# Values estimated by a neural network (not simulated directly)

Formula  Method  Interface energy [J/m²]
TiRu–Ge(110) interface  ML-r2SCAN  1.03
LaH$_{2}$–AlGaN$_{2}$(10$\bar{1}$0) interface  ML-r2SCAN  0.46
TaGe2 on AlN(10-10)  ML-r2SCAN  2.40
HfRh–InGaP$_{2}$(110) interface  ML-r2SCAN  0.16
Pd–Si(100) interface, with segregated Sc  ML-r2SCAN  -3.55
Nb4N5 on InGaAs2(001)  ML-r2SCAN  1.56
CoAl–InGaAs$_{2}$(001) interface  ML-r2SCAN  1.38
Ni$_{3}$Ge–6H-SiC(0001) interface  ML-r2SCAN  1.25
HfMo2 on SiGe(110)  ML-r2SCAN  0.30
Hf$_{2}$Ga$_{3}$–Cd$_{2}$SeTe(001) interface  ML-r2SCAN  0.46
AuAl$_{2}$–BP(001) interface  ML-r2SCAN  1.28
IrSn$_{2}$–Ge(100) interface  ML-r2SCAN  0.83